Q: What does ML-r²SCAN give for La3Ba on amorphous Al2O3 with 2 O/nm² between them (remark: a learned potential made the glass; this method failed a lab check)?
A: The effective work function is 3.22 eV.